crystal, functional, remark, CBM of the film relative to the substrate [eV]
P4/nmm LaOCl (001)/Cmce BaSiN₂ (010) interface, ML-r2SCAN+rVV10 with HSE06 band edges, -, -3.39
P42/mnm MgF2(110) on Fm-3m NaF(100), ML-r2SCAN+rVV10 with HSE06 band edges, -, -0.12
"P-42₁m BaSe₃ (100)/C2/m BaBiO₃ (010) interface, coincidence cell 3", ML-r2SCAN+rVV10 with HSE06 band edges, -, 1.08
P42/mnm TiO2(100) on P-3m1 Nd2O2S(0001), ML-r2SCAN+rVV10 with HSE06 band edges, 4f levels left out, -1.71